Estimates for ideal, clean interfaces

[estimated r²SCAN+rVV10] cubic TaN (100)/FePt (100) stack: work of separation = 3.17 J/m^2
[estimated r²SCAN+rVV10] TiAl (001)/Bi2GeO5 (110) stack (remark: this method failed a lab check: work of separation): work of separation = 3.46 J/m^2